# A fitted model's guesses for known or invented materials (not calculations)

ML-r²SCAN run on Ir16Ag3CoGa9Sr6 in I4mm finished: Im ε_inter at ħω = 2 eV = 18.2